Estimated by a model fitted to DFT

Within ML-r2SCAN+rVV10, R-3m HgIn(01-12) on I4/mmm Pt2Si(100) is found to have a separation work of 1.98 J/m^2.
Within ML-r2SCAN+rVV10, PrMg2(110) (Fd-3m)/sodium bromide (100) (Fm-3m) (remark: this method failed a lab check: work of separation) is found to have a separation work of 0.43 J/m^2.
Within ML-r2SCAN+rVV10, Re(0001) on PtSi(011) (MnP structure) (remark: this method has passed no lab check, and failed one on pairs that react) is found to have an ideal work of separation (W_sep) of 3.4 J/m^2.
Within ML-r2SCAN+rVV10, antimony telluride (0001) (R-3m)/cesium hexachloroplatinate (111) (Fm-3m) is found to have a separation work of 0.24 J/m^2.
Within ML-r2SCAN+rVV10, molybdenum disilicide (001) (I4/mmm)/chromium disilicide (10-10) (P6_222) (remark: this method failed a lab check: work of separation) is found to have a separation work of 3.35 J/m^2.
P63/mmc Mg(0001) on P42/n Zr3Si(100) was studied in ML-r2SCAN+rVV10, where its separation work equals 2.05 J/m^2.
titanium(10-10) (P6_3/mmc)/copper dialuminide (110) (I4/mcm) was studied in ML-r2SCAN+rVV10, where its separation work equals 3.87 J/m^2.
Ru2Si(001) (Pnma)/Co2FeAl(111) (Fm-3m) was studied in ML-r2SCAN+rVV10, where its separation work equals 4.19 J/m^2.